ML-estimated band-gap energy of Cu₃Na₀.₀₂Li₀.₉₈Si₂O₆ at 300 K: 2.5 eV

ML-estimated band-gap energy of CdLi₂S₂ at 300 K: 3.1 eV

ML-estimated band-gap energy of Rb₀.₇₈Na₁.₂₂CrO₄ at 300 K: 2.8 eV

ML-estimated band-gap energy of F₃Ge₃S₄Sb at 300 K: 3.6 eV